Output of a DFT surrogate for materials that may not exist

| compound | symmetry | method | result |
|---|---|---|---|
| tetragonal Cu2Ag2Ge3S3 | P4/m, #83 | ML-r2SCAN | electronic part of the relative permittivity at the r²SCAN level 10.7 |
| La3CaGa2S2Cl6 | P-1 | ML-HSEsol | clamped-ion dielectric permittivity ε(∞) 5.41 |
| monoclinic CsKFe2Si2O8 | P21/c, #14 | ML-HSE06 | clamped-ion dielectric permittivity ε(∞) 2.75 |
| monoclinic Ag2CdSnO2S2 | C2, #5 | ML-r2SCAN | electronic part of the relative permittivity at the r²SCAN level 6.54 |
| NaBr | Ibam | ML-r2SCAN | electronic part of the relative permittivity at the r²SCAN level 2.62 |
| tetragonal CuCdGeO4 | P4122, #91 | ML-r2SCAN | electronic part of the relative permittivity at the r²SCAN level 4.67 |
| tetragonal BeCdSi2N4 | I-4, #82 | ML-r²SCANh | clamped-ion dielectric permittivity ε(∞) 4.74 |
| monoclinic Pb2PuScO6 | P21/c, #14 | ML-r2SCAN | electronic part of the relative permittivity at the r²SCAN level 6.53 |
| monoclinic Pb3O2Br2 | C2/m, #12 | ML-HSE06 | clamped-ion dielectric permittivity ε(∞) 5.02 |
| AgMgVO4 | I-4 | ML-HSE06 | clamped-ion dielectric permittivity ε(∞) 3.17 |
| HfPo3O8 | Ia-3 | ML-HSE06 | clamped-ion dielectric permittivity ε(∞) 5.18 |
| monoclinic Sr4Ca6La4In6O25 | P2, #3 | ML-HSE06 | clamped-ion dielectric permittivity ε(∞) 3.80 |